# Learned estimates of DFT results for materials that may not exist (not simulated directly)

Calculations on K2Ge(ClO3)6 (space group R-3) with ML-r2SCAN yield a strongest IR peak position of 887 cm-1. With ML-r²SCAN+rVV10, we obtain for BaSi3 (space group P-4m2) a magnetization M of 0.00 μB per atom. Calculations on AlCaRh (space group P-62m) with ML-r2SCAN yield a R(550 nm) of 59 %. With ML-r2SCAN, we obtain for AuGa2Pt4Sc (space group P4/mmm) an imaginary part of the interband dielectric function at 1.25 eV of 24. With ML-r2SCAN, we obtain for AuGeMg4Ru2 (space group P-6m2) an imaginary part of the interband dielectric function at 1 eV of 27. Calculations on Fm-3m MgO(100) on R-3m RbHoSe2(10-11) with ML-r²SCAN+rVV10 yield a shortest nearest-neighbor distance across the interface of 2.8 Å. Calculations on Ba3Fe3Ga2Ge7Sn4 (space group P4/nmm) with ML-r2SCAN yield a maximum on-site magnetic moment of 2.6 μ_B. With ML-r2SCAN, we obtain for NiO3SrZn (space group Ama2) an average phonon frequency of 300 cm-1. With ML-r2SCAN, we obtain for Rh2Sn4Zn (space group R-3m) a transverse sound velocity of 2.0 km s⁻¹. Calculations on Pt2InSi4 (space group R-3m) with ML-r2SCAN yield an imaginary part of the interband dielectric function at 3 eV of 14. Calculations on Nd2AuN3 (space group Pnma) with ML-r2SCAN yield a theoretical density of 9 g/cm³. Calculations on Au8Ge3 (space group C2/m) with ML-r2SCAN yield a ρλ product along the best axis of 14 ×10⁻¹⁶ Ω m².